Formula, Method, Remark, Static dielectric constant
S0.55Ge0.39Te0.06 glass, ML-DFT-r2SCAN, a learned potential made the glass, 10.1
Si0.48Mg0.32P0.2O1.78 glass, ML-DFT-r2SCAN, a learned potential made the glass, 5.44
amorphous Te10Ga90, ML-DFT-r2SCAN, a learned potential made the glass, 20.0
Ta0.79Al0.21O2.29 glass, ML-DFT-r2SCAN, a learned potential made the glass, 15.2
glassy La0.47Bi0.36In0.17, ML-DFT-r2SCAN, a learned potential made the glass, 23.6
amorphous Sn58In26Ga11B5 oxide, ML-DFT-r2SCAN, a learned potential made the glass, 14.4
amorphous Si39Ag37Na24 oxide, ML-DFT-r2SCAN, a learned potential made the glass, 8.8
amorphous Se66Zr17La17 oxide, ML-DFT-r2SCAN, a learned potential made the glass, 11.8
Al0.59Si0.26Ta0.1Hf0.05O1.76 glass, ML-DFT-r2SCAN, a learned potential made the glass, 8.1
In0.5Zn0.27Ga0.16Al0.07O1.36 glass, ML-DFT-r2SCAN, a learned potential made the glass, 14.2
amorphous Bi33Ga25Te42, ML-DFT-r2SCAN, a learned potential made the glass, 28.1
Se0.5Sb0.26Ge0.15B0.09 glass, ML-DFT-r2SCAN, a learned potential made the glass, 19.0
In0.62Sn0.26Si0.12O1.69 glass, ML-DFT-r2SCAN, a learned potential made the glass, 14.4
"aluminum calcium oxynitride glass (Ca/(Al+Ca) = 0.33, N/(N+O) = 0.33)", ML-DFT-r2SCAN, a learned potential made the glass, 11.0
Sr0.62Nb0.23Te0.15O1.5 glass, ML-DFT-r2SCAN, a learned potential made the glass, 14.4
Se0.52In0.28Te0.2 glass, ML-DFT-r2SCAN, a learned potential made the glass, 22.6
amorphous Co64Bi36 oxide, ML-DFT-r2SCAN, a learned potential made the glass, 19.3
amorphous Zr59Al36P5 oxide, ML-DFT-r2SCAN, a learned potential made the glass, 16.9
amorphous Ta87Al9Nb4 oxynitride with 51% N, ML-DFT-r2SCAN, a learned potential made the glass, 24.5
"lutetium aluminum oxynitride glass (Al/(Lu+Al) = 0.11, N/(N+O) = 0.62)", ML-DFT-r2SCAN, a learned potential made the glass, 18.1
amorphous Zr64Ta16Ti14Al6 oxide, ML-DFT-r2SCAN, a learned potential made the glass, 22.6
"silicon strontium oxynitride glass (Sr/(Si+Sr) = 0.26, N/(N+O) = 0.62)", ML-DFT-r2SCAN, a learned potential made the glass, 9.6
Ta0.52Pb0.32Ba0.16O1.78 glass, ML-DFT-r2SCAN, a learned potential made the glass, 18.6
Al0.55Si0.23B0.22O1.62 glass, ML-DFT-r2SCAN, a learned potential made the glass, 6.00
Ta0.6Ti0.16Ba0.14Zr0.1O2.16 glass, ML-DFT-r2SCAN, a learned potential made the glass, 19.6
amorphous Nb51C36Zr13 oxide, ML-DFT-r2SCAN, a learned potential made the glass, 15.4
Ti0.76Bi0.13Ta0.11O1.99 glass, ML-DFT-r2SCAN, a learned potential made the glass, 31.0
Hf0.5Zr0.41Mg0.09O1.91 glass, ML-DFT-r2SCAN, a learned potential made the glass, 20.8
amorphous Al85Y9N6 at 2.227 g/cm³, ML-DFT-r2SCAN, a learned potential made the glass, 15.6
amorphous Cr52Lu48 oxide, ML-DFT-r2SCAN, a learned potential made the glass, 14.1
Lu0.57Zr0.43O1.71 glass, ML-DFT-r2SCAN, a learned potential made the glass, 18.8
Hf0.45Ti0.26La0.17Ta0.12O1.98 glass, ML-DFT-r2SCAN, a learned potential made the glass, 22.0